Estimates, from a fitted model

Columns: ML-estimated Debye temperature [kelvin]; ML-estimated bulk modulus B [GPa]; ML-estimated elastic modulus [GPa]; ML-estimated formation enthalpy [eV/at.]; ML-estimated thermal conductivity [W/(m K)]
Zn7Ge4 320 70 92 -0.01 19.3
CaPSn 280 47.5 70 -0.85 17.6
Pr0.8La0.2Sb12Co4 300 90 139 -0.28 3.03
Pt2CaB2 270 159 132 -0.59 26.9
LuGe6Ru6 380 188 237 -0.43 6.8
CaP2 400 50 80 -0.87 2.90
KCo1.77Ni0.23As2 (I4/mmm) 240 46.8 68 -0.40 10.8
ZrRu0.6Ir0.4P 340 201 261 -1.22 5.8
VTiCoW 430 218 278 -0.20 33.0
ZnV3 390 148 155 -0.07 13.7
Ga1.88Fe0.12O3 560 196 214 -2.20 7.9
LaNb3S6 360 93 124 -1.58 3.11
Ba0.51Eu0.34Ir4As12 (Im-3) 290 133 159 -0.53 4.31
Rh4Ga12Eu3 (P63/mmc) 270 97 128 -0.69 8.3
Sc13B6H8N12 620 142 187 -1.44 13.3
Ta3SnO6 330 135 173 -2.48 5.9
Cr1.5Fe0.5As 350 118 150 -0.24 4.53
Pb1.56Bi0.44Pd 160 72 60 -0.27 17.5
GdBi3S6 210 49.9 60 -0.81 0.67
NaP2Pd2 270 98 92 -0.55 27.6
Ce4Mg3 180 29.3 40.4 -0.12 2.87
Sr2Mo0.4Te0.6CuO6 410 127 146 -2.25 2.05
CuNi4Lu 360 156 190 -0.33 35.9
B2RhZr2 530 198 312 -0.96 27.7
BiAgO2 190 63 53 -0.85 1.75
Ca3Cr2Ti3O12 650 162 235 -3.18 3.41
Ti2Mo4Te8 220 53 78 -0.53 1.63
Ba1.1Mg0.9Si 250 33.8 53 -0.43 1.69
PtInNd 200 100 93 -0.99 11.0
ZrTaTiN3 600 290 420 -1.64 27.3
Ti5Ni0.61Sb2.39 340 114 150 -0.60 3.75
RhCoGe3 330 141 161 -0.32 12.5